# Properties predicted by machine learning for known or invented materials

In3Pd4Sr (space group P4/mmm, #123)
functional: ML-r2SCAN
λ at the reflectance dip: 470 nm

In2V10B12PCS4 (space group P3m1, #156)
functional: ML-r2SCAN
λ at the reflectance dip: 567 nm

ordered Hf0.5Ti2.5In (space group I4/mmm, #139)
functional: ML-r2SCAN
λ at the reflectance dip: 456 nm

RhCu3Ba2Ge4 (space group P-4m2, #115)
functional: ML-r2SCAN
λ at the reflectance dip: 443 nm